Surrogate-model predictions

| Compound | Method | Remark | Result |
|---|---|---|---|
| MgPd (110)/Sn (110) | ML-estimated r2SCAN+rVV10 | - | separation work 1.8 J/m2 |
| In (101)/CsCuO (110) | ML-estimated r2SCAN+rVV10 | this method failed a lab check: work of separation | separation work 0.3 J/m2 |
| Ni3C (01-12)/Pd (111) | ML-estimated r2SCAN+rVV10 | - | separation work 4 J/m2 |
| TiC (100)/TiW (111) [bcc (111)] | ML-estimated r2SCAN+rVV10 | - | separation work 3.4 J/m2 |
| LaRu2 (110)/Cr3C (011) | ML-estimated r2SCAN+rVV10 | - | separation work 4.7 J/m2 |
| P-3m1 Sb2Te(0001) on P4/mmm NbRu(110) | ML-estimated r2SCAN+rVV10 | - | separation work 2.1 J/m2 |
| cubic ZnS (100)/LaCuOS (001) | ML-estimated r2SCAN+rVV10 | - | separation work 1.5 J/m2 |
| ZnAs (100)/ZnSiN2 (010) | ML-estimated r2SCAN+rVV10 | - | separation work 1.3 J/m2 |
| Ti5Se4 (100)/Nb3Al2C (100) | ML-estimated r2SCAN+rVV10 | - | separation work 1.7 J/m2 |
| Ag (111)/monoclinic BiVO4 (110) | ML-estimated r2SCAN+rVV10 | this method failed a lab check: work of separation | separation work 0.7 J/m2 |
| Cmc21 MoP2(010) on Fm-3m DyH2(111) | ML-estimated r2SCAN+rVV10 | - | separation work 2 J/m2 |
| VB (010)/CoGa3 (001) | ML-estimated r2SCAN+rVV10 | - | separation work 4.1 J/m2 |
| Nb3B4 (101)/Ga2Te5 (100) | ML-estimated r2SCAN+rVV10 | this method failed a lab check: work of separation | separation work 2.1 J/m2 |
| Hf3AlN (001)/Cu6Sn5 (110) | ML-estimated r2SCAN+rVV10 | - | separation work 2.6 J/m2 |
| LaTe (100)/TmN (100) | ML-estimated r2SCAN+rVV10 | this method failed a lab check: work of separation | separation work 1.2 J/m2 |
| P-6m2 MoC(10-10) on R-3m CuAlO2(01-12) | ML-estimated r2SCAN+rVV10 | this method failed a lab check: work of separation | separation work 1.7 J/m2 |
| Ta (110)/ζ-Fe2N-structured V2C (111) interface | ML-estimated r2SCAN+rVV10 | this method has passed no lab check, and failed one on pairs that react | ideal work of separation (W_sep) 4.5 J/m2 |
| TaN (10-10) [P-6m2]/SrAgP (10-12) | ML-estimated r2SCAN+rVV10 | this method failed a lab check: work of separation | separation work 1.3 J/m2 |
| Tl (0001)/monoclinic tungsten trioxide-structured WO3 (001) interface | ML-estimated r2SCAN+rVV10 | this method failed a lab check: a work of adhesion's change between two substrates | ideal work of separation (W_sep) 0.7 J/m2 |
| Im-3m Na(111) on P63/m Ba4Ta2O9(0001) | ML-estimated r2SCAN+rVV10 | this method failed a lab check: work of separation | separation work 0.7 J/m2 |
| Rh (111)/Cu (100) | ML-estimated r2SCAN+rVV10 | - | separation work 4 J/m2 |
| Pm-3m HfIr3(100) on P41212 SiO2(001) | ML-estimated r2SCAN+rVV10 | this method failed a lab check: work of separation | separation work 2.7 J/m2 |
| Ti3AlC (100)/In (101) | ML-estimated r2SCAN+rVV10 | - | separation work 2.2 J/m2 |
| Cu (111)/BaI2 (001) | ML-estimated r2SCAN+rVV10 | this method failed a lab check: work of separation | separation work 0.7 J/m2 |
| Fm-3m HoS(100) on P-43m Cu3VS4(100) | ML-estimated r2SCAN+rVV10 | this method failed a lab check: work of separation | separation work 1.2 J/m2 |
| DyH2 (111)/YI3 (0001) | ML-estimated r2SCAN+rVV10 | this method failed a lab check: work of separation | separation work 0.3 J/m2 |
| Cu (110)/BiO2 (100) | ML-estimated r2SCAN+rVV10 | this method failed a lab check: work of separation | separation work 1.4 J/m2 |
| I4/mmm La2O2Te(101) on C2/c LaNbO4(110) | ML-estimated r2SCAN+rVV10 | - | separation work 1.1 J/m2 |
| Ni5Ge3 (100)/hexagonal Co (0001) | ML-estimated r2SCAN+rVV10 | - | separation work 3.7 J/m2 |
| Im-3m W(111) on Pm-3m FeRh(100) | ML-estimated r2SCAN+rVV10 | - | separation work 5.8 J/m2 |
| P6/mmm SrPd5(11-21) on P63mc MgTe(10-10) | ML-estimated r2SCAN+rVV10 | this method failed a lab check: work of separation | separation work 1.5 J/m2 |
| CrB (010)/TiRe (100) | ML-estimated r2SCAN+rVV10 | - | separation work 5.7 J/m2 |